Approximate values from a learned model (not first-principles results)

Calculations on Sr2Au2SbB [P3m1] with ML-DFT (r2SCAN) yield a mean sound speed of 2.19 km/s.
Calculations on Fe5Co2Ni5 [P4/mmm] with ML-DFT (r2SCAN) yield a size of the spin polarisation at Fermi level of 58.4 %.